tetragonal SnTe$_2$ (I-42d, No. 122) | ML-r²SCAN+rVV10 and r²SCAN | largest clamped film e31f: 0.131 C/m²
tetragonal Ba$_5$Sm$_8$Mn$_4$O$_{21}$ (I4/m, No. 87) | ML-r²SCAN+U | mean sound speed: 3.12 km/s